These calculated values have been blurred a little, so none is exact.

With the approximate HSE06+SOC functional, the valence band offset of AlAs0.6875Sb0.3125 with respect to AlAs0.4375Sb0.5625 for AlAs0.6875Sb0.3125/AlAs0.4375Sb0.5625 on InP(001) works out to -0.02 eV.
Next is the interface of germanium grown on (001) silicon, where approximate hybrid DFT (HSE06) puts the conduction band offset of Ge with respect to Si at 0.5 eV.
Our approximate DFT (r2SCAN) estimate of the energy barrier for migration within the (0 0 1) plane for interstitial Sb (Sb_i) diffusion in tetragonal SnO (P4/nmm, charge state +1) is about 0.5 eV.
In the case of Va_Si in hafnon (HfSiO4) (remark: v_Si(+2) can rearrange into a lower defect; the host may rearrange around v_Si(+2); v_Si can rearrange into a lower defect), the metastable (2+/1+) thermodynamic transition level below the conduction band edge from approximate hybrid DFT (HSE06) is 6.72 eV.
What does approximate hybrid DFT (HSE06) give for the segregation energy relative to bulk silicon of the Si0.75Ge0.25/Si(110) heterojunction with S on an interfacial Ge or Si site (1.19×10¹⁴ cm⁻²) (remark: the alloy is an ordered stand-in)? about -0.1 eV.
The ideal work of separation that approximate r²SCAN+rVV10 assigns to Cmc21 Si2N2O(110) on P63/mmc CaIn2P2(0001) is about 1.31 J/m2.
Next is the (Ga_Si + Ni_i) complex in Si, where approximate hybrid DFT (HSE06) puts the complex binding energy (positive means attraction) for neutral defects at about 0.40 eV.
